Machine-learning estimates for real and hypothetical materials:

CaY2O4 in F222 by ML-r²SCAN+rVV10 -> E_form -3.66 eV/atom
orthorhombic Tb₄Gd₂Sn₃Se₁₂ (terbium gadolinium tin selenide) in I2₁2₁2₁ by ML-r²SCAN+rVV10 -> mh* 0.65 m_0
Ac3AuO in Pnma, (210) surface by ML-r²SCAN -> E_vac − EF 2.63 eV
rhombohedral ordered Zn₀.₅Cd₀.₅Sb₂As₂Se₇ in R3m by ML-r²SCAN (remark: without LO-TO splitting) -> maximum zone-center phonon frequency (no LO-TO splitting) 243 cm-1
tetragonal ThOS(001) deposited on orthorhombic LaAsTe(100) by ML-r²SCAN+rVV10 with HSE06 band edges -> valence band step from LaAsTe to ThOS -2.19 eV
Rb2Na2Zr2Te3S3 in Fdd2 by ML-HSE06 -> predicted bandgap 1.63 eV
amorphous Si49Mg27Zr17Nb7 oxynitride with 18% N by ML-r²SCAN+rVV10 (remark: a learned potential made the glass) -> modulus of elasticity 113 GPa
BaZrO3 in I4/mcm, (001) surface by ML-r²SCAN -> E_surf 1.19 J/m2
Ca₀.₅Pb₀.₅ZrO₃/LaScO₃ grown on SrTiO₃(001) by an ML model of a dielectric-dependent hybrid + SOC (remark: this method failed a lab check) -> valence band step from LaScO₃ to Ca₀.₅Pb₀.₅ZrO₃ 1.15 eV
Fe4CoB3 in I4/mcm by ML-PBEsol -> ρ(300 K) 30.4 uOhm cm
trigonal CsLiTeBr₆ in P312 by ML-r²SCAN+rVV10 -> E_form -1.05 eV/atom
Ti₃Ir in contact with c-BN(110) by ML-r²SCAN -> specific interfacial energy 2.35 J/m2